Estimated by a model fitted to DFT

compound	system	method	remark	(+/3+) transition level above the valence band [eV]
rutile GeO2	C_O-Ta_Ge associate	ML-predicted DFT-HSE06	shallow levels aren't counted	1.44